A dilute solid solution of aluminum in face-centered cubic Au was studied in ML-r2SCAN, where its heat of solution ΔH_sol from the pure element equals -0.82 eV.